{"formula": "SnTh3As5S3", "sg": "Pmmn", "xc": "ML-HSE06", "estimated band gap [eV]": 0.00}
{"formula": "Au4ZnHf", "sg": "C2/m", "xc": "ML-HSE06", "estimated band gap [eV]": 0.00}
{"formula": "Co3Mn8MgO16", "sg": "R-3m", "xc": "ML-HSE06", "estimated band gap [eV]": 1.49}
{"formula": "GaLiS2", "sg": "I-42d", "xc": "ML-HSE06", "estimated band gap [eV]": 4.13}
{"formula": "C10H6NiP4O4", "sg": "I41/amd", "xc": "ML-HSE06", "estimated band gap [eV]": 3.27}
{"formula": "Ca2CrF6", "sg": "P42/mnm", "xc": "ML-HSE06", "estimated band gap [eV]": 3.74}
{"formula": "CuGa2PS2", "sg": "I-4m2", "xc": "ML-DD-r2SCANH with spin-orbit coupling", "estimated band gap [eV]": 1.63}
{"formula": "TlNbO5H4", "sg": "P4/m", "xc": "ML-G0W0 with spin-orbit coupling", "estimated band gap [eV]": 5.21}
{"formula": "ScFeRhGe2", "sg": "I-4m2", "xc": "ML-HSE06", "estimated band gap [eV]": 0.00}
{"formula": "Rb2TlIn3I6", "sg": "P1", "xc": "ML-HSE06", "estimated band gap [eV]": 2.55}
{"formula": "Be2ZnSe3", "sg": "P21/c", "xc": "ML-GW (G0W0 from r2SCAN)", "estimated band gap [eV]": 4.35}
{"formula": "Nb4ScY3O16", "sg": "P21/c", "xc": "ML-DD-r2SCANH with spin-orbit coupling", "estimated band gap [eV]": 5.83}